Crystal & Space group & Theory & Cohesive energy E_c [eV atom⁻¹] \\
\hline
Ga7Cu4Ca3 & No. 12 & ML-DFT (r2SCAN) & 3.3 \\
Mn2TiO6 & P-31m & ML-DFT (r2SCAN) & 5.6 \\
Ga3Ni2Rh2As4 & P-3m1 & ML-DFT (r2SCAN) & 4.0 \\
Ga4Zn3Mg2 & No. 69 & ML-DFT (r2SCAN) & 2.2 \\
Zr2Hf2Y3CsN8 & No. 166 & ML-r2SCAN+rVV10 & 6.7 \\
Sc3SbAs2 & No. 71 & ML-r2SCAN+rVV10 & 5.0 \\
BeAc6BaSb3As5 & No. 139 & ML-r2SCAN+rVV10 & 4.7 \\
Ta2H8N2S2Zn2 & No. 61 & ML-r2SCAN+rVV10 & 3.9 \\
Hf3Ni4As4 & I-42m & ML-DFT (r2SCAN) & 5.3 \\
Ag4K2S3 & No. 12 & ML-DFT (r2SCAN) & 3.0 \\
RhSb3 & No. 65 & ML-r2SCAN+rVV10 & 3.9 \\
Ta2Ca4O9 & No. 165 & ML-DFT (r2SCAN) & 6.6 \\
Sn2Be2ZrSr2 & No. 166 & ML-r2SCAN+rVV10 & 3.8 \\
Ba4PdAu3 & Pmm2 & ML-DFT (r2SCAN) & 3.6 \\
BiNiMg & No. 129 & ML-DFT (r2SCAN) & 3.0 \\
Mn2RuO5 & P4/mmm & ML-DFT (r2SCAN) & 4.9 \\
Zn2Rh2Sr3Si4 & No. 71 & ML-DFT (r2SCAN) & 4.1 \\
In2Ca4AsSeN3 & No. 33 & ML-DFT (r2SCAN) & 4.0 \\
Sb12H15F2O4P & P21 & ML-r2SCAN+rVV10 & 3.0 \\
Y3Ca4 & No. 139 & ML-DFT (r2SCAN) & 2.9 \\
AgNi12Mn8Ca3 & No. 123 & ML-DFT (r2SCAN) & 4.0 \\
GeAg & No. 141 & ML-DFT (r2SCAN) & 3.1 \\
HgBaAu2Li2As2S2 & No. 87 & ML-DFT (r2SCAN) & 3.2 \\
Ga3Cu4Y2Si & No. 115 & ML-DFT (r2SCAN) & 4.2 \\